crystal, functional, remark, E_c − E_F at the interface [eV]
RuAl (110)/SnSe₂ monolayer, ML-r2SCAN+rVV10 with HSE06 band edges, this method failed a lab check, 0.35
monolayer WS2 on IrTe2, ML-r2SCAN+rVV10 with HSE06 band edges, this method failed a lab check, 1.10
Fe (100)/GaSe monolayer, ML-r2SCAN+rVV10 with HSE06 band edges, this method failed a lab check, 0.99
Sb (011̄2)/HfS₂ monolayer, ML-r2SCAN+rVV10 with HSE06 band edges, this method failed a lab check, 0.25